compound; symmetry; case; functional; remark; result
Y3Tl on an amorphous ZrO2 substrate, with 7 O/nm² at the interface; -; -; ML-r2SCAN; "a learned potential made the glass; this method failed a lab check"; effective work function of the metal on the dielectric 3.51 eV
Nb4SiC2As; P-6m2, hexagonal; neutral vacancy on the As sublattice, in the arsenic-rich limit; ML-r2SCAN; -; E_f 2.20 eV
NaAg3Hf2O6; P6_322, hexagonal; -; ML-HSE06; -; estimated band gap 3.37 eV
SnNbS2; P6_3/mmc, hexagonal; -; ML-r2SCAN; -; electrical resistivity at 300 K 32.4 uOhm cm
Ba9Sr6MnAg3; Cm, monoclinic; -; ML-r2SCAN; -; estimated band gap 0.00 eV
Tl2In6Sn3TeO18; Cm; -; ML-r2SCAN+rVV10; -; effective mass of holes 4.3 m0
amorphous Si0.53B0.47O0.706N0.706; -; -; ML-r2SCAN+rVV10; a learned potential made the glass; density 2.33 g/cc
Co2Sn5; C2/c; neutral Co vacancy, Co-rich; ML-r2SCAN; -; E_f 0.23 eV
KAgLu2O4; R3m, rhombohedral; -; ML-HSE06; -; ε(0) 11.3
Rh(111) contact to monolayer MoSSe (S side down); -; -; ML-r2SCAN+rVV10 with HSE06 band edges; this method failed a lab check; electron Schottky barrier 0.74 eV
Ho5V2O12; C2/m, monoclinic; -; ML-r2SCAN+rVV10; -; electron effective mass 5.0 m0
Lu2ZnO4; Imm2, orthorhombic; Lu hopping between interstitial positions, ion charge: 2, path: the easiest; ML-r2SCAN on a learned potential's paths; -; diffusion barrier 1.36 eV